Estimates only: a machine-learned model predicted what each named method would give, and no value below is a calculation or measurement. Some random noise has been added.

For a nitrogen interstitial defect complexed with a tantalum interstitial defect in silicon, the binding energy (positive if they attract) (between neutral defects) expected from ML-predicted HSE06 is 2.1 eV.
For a system consisting of molybdenum at an interstitial site at the interface that Si(001) forms with amorphous Hf0.5Zr0.5O1.45N0.36 (remark: an idealized interface; a learned potential made the glass), the ML-predicted r2SCAN segregation energy (negative when the best interface site is more stable than a site inside the semiconductor) is about -0.1 eV.
Our ML-predicted HSE06 estimate of the complex binding energy (energy cost of separating the pair) for neutral defects for interstitial Fe next to interstitial O in zinc-blende SiGe (F-43m, an ordered alloy) is 0.3 eV.
Modelling the Pt_i defect at an interface site in the amorphous Ta0.7Ga0.3O2.2/Si(001) stack (remark: an idealized interface; a learned potential made the glass) with ML-predicted r2SCAN, one finds that the interface segregation energy is -1.5 eV.
In ML-predicted r2SCAN, the interfacial segregation energy associated with the RhGe/Ge(001) heterointerface hosting the nitrogen interstitial (remark: an idealized interface) is -2.0 eV.
The table lists the ML-predicted HSE06 Eb (positive = bound) for neutral defects for an Au–Ta defect pair (Au_i–Ta_i) in monoclinic ZrO2 as 1.4 eV.
At the ML-predicted HSE06 level, the binding energy (positive if they attract) (between neutral defects) for the Fe(Ge)–B(Si) pair in zinc blende SiGe (an ordered alloy) is 0.2 eV.
For reference, the ML-predicted r2SCAN relaxed work of separation for the interface between Pb(001) and lithium niobate-structured LiNbO3(11-20) containing hydrogen at a dose of 8.6e14 cm^-2 (remark: not checked against measurements) is 0.0 J m⁻².
Note that the ML-predicted r2SCAN film-substrate work of separation (including relaxation, with the impurity remaining on the surface where it is more stable) for CuAu(101) on lithiophosphate-structured Li3PO4(110) with 1.0e15 aluminum atoms per square centimetre between them (remark: not checked against measurements) is 0.3 J m⁻².
The predicted dopant segregation energy for one gold atom in an interstitial position at an interface site in the IrGe/Si(111) stack (remark: an idealized interface), using ML-predicted r2SCAN, is about -2.4 eV.
For the O_Ge–Sb_Ge center in diamond-cubic germanium (Fd-3m, No. 227), the ML-predicted HSE06 binding energy (positive if they attract) (between neutral defects) is about 1.2 eV.
